Compound & Space group & Case & Functional & Remark & Result \\
\hline
orthorhombic K$_{2}$Ti$_{5}$O$_{11}$ & Pbam & - & ML-r²SCAN & - & elastic shear modulus 55 GPa \\
GeS monolayer contacted by Ag (110) & - & - & ML-r²SCAN+rVV10 & - & rigid work of separation 0.88 J m⁻² \\
hexagonal PbSr$_{3}$Ru$_{2}$S$_{9}$ & P6$_{3}$/mmc & - & ML-r²SCAN & - & plasma frequency 1.46 eV \\
orthorhombic Cu$_{2}$MgSiSeS$_{3}$ & Pmn2$_{1}$ & - & ML-r²SCAN+rVV10 & - & estimated energy gap 1.96 eV \\
tetragonal LaY$_{4}$Sc$_{3}$Ni$_{8}$B$_{16}$ & I$\bar{4}$m2 & - & ML-r²SCAN & - & estimated energy gap 0.00 eV \\
In$_{0.1875}$Al$_{0.8125}$As$_{0.3125}$P$_{0.5}$Sb$_{0.1875}$/Cd$_{0.125}$Mg$_{0.875}$S interface on a (001) GaAs substrate & - & - & ML-HSE06+SOC & this method failed a lab check & conduction-band offset (Cd$_{0.125}$Mg$_{0.875}$S minus In$_{0.1875}$Al$_{0.8125}$As$_{0.3125}$P$_{0.5}$Sb$_{0.1875}$) 0.12 eV \\
orthorhombic CaFe$_{3}$Ni$_{5}$P$_{22}$ & Fddd & - & ML-r²SCAN & - & plasma frequency 1.66 eV \\
Nb2PS10 & P21212 & Cl on S's site, in the growth that favours it most & ML-r²SCAN+rVV10 with HSE06 band edges & further charges may be stable & defect formation enthalpy with the Fermi energy at midgap 1.14 eV \\
YIrO2Se & P21/m & - & ML-r²SCAN & - & hole effective mass 0.94 m_0 \\
orthorhombic Sr$_{5}$Fe$_{4}$As$_{10}$Ru$_{6}$ & Cmmm & - & ML-r²SCAN & - & electrical resistivity at 300 K 113 uOhm cm \\
monoclinic FeBF$_{5}$(110) surface & C2/c & from the bulk band edges & ML-HSE & - & ionization potential 7.71 eV \\
TeCoSn & Pnma & (210) surface & ML-r²SCAN & - & work function φ 4.45 eV \\
cubic GaAs & F$\bar{4}$3m & vacancy-mediated Ga self-diffusion, ion charge: 3, path: the easiest & ML-HSE06 on a learned potential's paths & - & migration energy 1.89 eV \\
tetragonal Cs$_{12}$La$_{3}$YBiSb$_{4}$P$_{3}$(100) surface & P4$_{2}$ & - & ML-r²SCAN & - & surface formation energy 0.21 J m⁻² \\
Sc$_{0.6}$Y$_{0.4}$O$_{1.5}$/AlGaAs$_{2}$ insulator-semiconductor interface & - & - & ML-r²SCAN with hybrid band edges & a learned potential made the glass; this method failed a lab check & conduction band offset (Sc$_{0.6}$Y$_{0.4}$O$_{1.5}$ minus AlGaAs$_{2}$) 1.30 eV \\
trigonal Mg$_{2}$ZnAs$_{2}$(10$\bar{1}$0) surface & P3m1 & - & ML-r²SCAN+rVV10 & - & surface formation energy 0.85 J m⁻² \\
triclinic C$_{6}$H$_{9}$F$_{6}$NdO$_{9}$ & P$\bar{1}$ & - & ML-r²SCAN+rVV10 & 4f levels left out & estimated energy gap 5.65 eV \\
monoclinic La$_{2}$Y$_{2}$W$_{5}$O$_{21}$ & P2$_{1}$ & - & ML-r²SCAN, with HSE06's ε∞ & - & static k value 13.9 \\
orthorhombic Y$_{2}$InIr$_{2}$ & Immm & neutral Y vacancy (VY), Y-rich & ML-r²SCAN & - & ΔE$_{f}$ 3.57 eV \\
trigonal Cs$_{5}$VSe$_{4}$F$_{2}$ & P3m1 & - & ML-r²SCAN+rVV10 & - & electron effective mass 5.2 m_0 \\
amorphous S-Te-Sb (20 at.% Te and 17 at.% Sb, balance S) & - & - & an ML model of a learned potential & - & density (d) 3.88 g/cm³ \\
Cu2ZnSiS4 & Pc & - & ML-r²SCAN & - & electron effective mass 0.258 m_0 \\
Hf (0001) coating on SiC (110) (zinc blende type) & - & - & ML-r²SCAN+rVV10 with HSE06 band edges & - & n-type Schottky barrier 0.51 eV \\
rhombohedral AuRhO$_{2}$ & R$\bar{3}$m & at 300 K & ML-r²SCAN & - & isotopically pure lattice thermal conductivity 77 W/mK \\